Surrogate-model predictions

We ran estimated r2SCAN+rVV10 on Pm-3n Nb3Au(110) on Fd-3m HfMo2(110) and found that its work of separation per unit area is 5.72 J/m2. When I41/a SrZnF4(001) on P-31m SrSb2O6(10-12) is calculated with estimated r2SCAN+rVV10, the work of separation per unit area is 1.31 J/m2. When a monoclinic NbAs₂(101̄)/L21 Co₂FeGa(111) junction is calculated with estimated r2SCAN+rVV10, the work of separation per unit area is 3.06 J/m2. We ran estimated r2SCAN+rVV10 on the Ti(0001)/C54-type TiSi₂(111) interface (remark: this method has passed no lab check, and failed one on pairs that react) and found that its interface separation energy is 3.87 J/m2. We ran estimated r2SCAN+rVV10 on a cubic PtAl(110)/tetragonal PbTiO₃(100) junction (remark: this method failed a lab check: work of separation) and found that its work of separation per unit area is 1.86 J/m2.